Estimates, from a fitted model

# ML-estimated fundamental band gap [eV]
Pd4Rb4Si19: 1.10
KBCl4O12: 7.21
ZnIn2Se1.2Te2.8: 1.51
HgMnSe2Cl: 1.95
Cs2WO2.63Cl3.37: 3.73
trigonal CuSbP2Se6 [P-31c, #163]: 1.38
SrCrTe2.8Se1.2: 0.48
BaSn0.98Fe0.02O3: 2.97
In0.7Bi1.3Se3: 0.74
SrZn3SnH12N8: 3.09
Tb0.25In0.75Se: 0.90
ZrCs2Se3: 1.92
Cu2GeW3O10: 1.35
HgCu3La2Se7: 1.14
K2PtC4I0.04Br1.96N4: 3.59
ScNaRb2I6: 2.83